# Neural-network predictions for materials that may not exist

ML-r2SCAN meta-GGA gives Nb₀.₈₂W₀.₁₈O₂.₅₉ glass (remark: a learned potential made the glass) a static dielectric constant of 20.0.
ML-r2SCAN meta-GGA predicts that Ge₀.₄₂Se₀.₅₂S₀.₀₆ glass (remark: a learned potential made the glass) has a static dielectric constant of 14.0.
ML-r2SCAN meta-GGA predicts that Sn₀.₅₉Al₀.₂₇Zn₀.₁₄O₁.₇₂₅ glass (remark: a learned potential made the glass) has a static dielectric constant of 13.2.
ML-r2SCAN meta-GGA predicts that As₀.₂Se₀.₆₂S₀.₁₈ glass (remark: a learned potential made the glass) has a static dielectric constant of 8.6.
ML-r2SCAN meta-GGA gives B₀.₃₈Nb₀.₃₆Si₀.₁₆Al₀.₁O₁.₉₄ glass (remark: a learned potential made the glass) a static dielectric constant of 8.5.
ML-r2SCAN meta-GGA predicts that Sb₀.₉₆P₀.₀₄ glass (density 2.326 g/cm³) (remark: a learned potential made the glass) has a static dielectric constant of 27.8.
ML-r2SCAN meta-GGA gives Sn₀.₁₄Ge₀.₀₇Sb₀.₅₄Te₀.₂₅ glass (remark: a learned potential made the glass) a static dielectric constant of 41.8.
ML-r2SCAN meta-GGA gives AlOxNy glass (O:N = 40:60) (remark: a learned potential made the glass) a static dielectric constant of 9.7.